A fitted model's guesses for possibly hypothetical materials (not calculations)

tetragonal Ca₂RhZn₃Sn₄ [P4̄m2, no. 115] / ML-DFT-r2SCAN / mean sound velocity vm: 1.75 km/s